A fitted model's guesses for materials that may not exist.

ML-r2SCAN+rVV10 run on amorphous Si35H47N18 at 2.027 g/cm³ (remark: a learned potential made the glass) finished: energy of formation = -0.29 eV atom⁻¹
ML-r2SCAN run on Tm2Ta3Cu5Ge2Ru2 in I-4 finished: modulus of rigidity = 73 GPa
ML-r2SCAN run on (102)-oriented NdMnSbO surface in P4/nmm, from the bulk band edges (remark: 4f levels left out) finished: IP = 3.96 eV
ML-HSE06 run on RaGeWN4 in F-43m finished: estimated energy band gap = 3.10 eV
ML-r2SCAN with HSE06 band edges run on SrSn2O5 in Cmcm, Sr self-interstitial, in the growth that favours it most (remark: further charges may be stable) finished: formation energy (E_F = E_g/2) = -0.38 eV
ML-r2SCAN with HSE06 band edges run on stannite Cu2ZnSnS4, Ni incorporated on the Sn sublattice (remark: further charges may be stable) finished: (0/-) defect level above the top of the valence band = 0.50 eV
ML-r2SCAN run on Mn2InGa4 in I4/mmm finished: modulus of rigidity = 44.6 GPa
ML-r2SCAN with HSE06 band edges run on ZnRh2O4 in Pc, F incorporated on the O sublattice (remark: further charges may be stable) finished: (+/0) defect level above the top of the valence band = 2.04 eV
ML-r2SCAN run on Zr5Si2C3 in R-3m finished: bulk modulus B_0 = 168 GPa
ML-r2SCAN run on (100)-oriented WIrGa surface in F-43m, from the bulk band edges finished: IP = 4.75 eV
ML-r2SCAN+rVV10 run on Fr2BeSe2 in C2/m, neutral missing Fr atom, Fr-rich finished: ΔE_f = 3.18 eV
ML-r2SCAN run on MgPd14Au in Amm2 finished: estimated energy band gap = 0.00 eV